Estimates, from a fitted model

For each compound: ML-estimated band gap [eV]; ML-estimated thermal conductivity λ [W/(cm K)]; ML-estimated ΔH_f [eV atom⁻¹]
Ba3 Fe2 I2 O5 (I4/mmm): 1.88 0.026 -2.33
Y3SiS7Cu: 2.59 0.012 -1.76
Ba1 La4 O15 Si4: 6.59 0.021 -3.60
Ir1 Na1 S2: 1.35 0.059 -0.80
N₉.₉C₀.₁H₈: 4.65 0.027 0.15
Mn₀.₂Cu₀.₈F₂: 3.49 0.025 -2.07
palladium(I) chloride (F-43m): 1.47 0.09 -0.47
Cs4CBr6: 4.57 0.0043 -1.54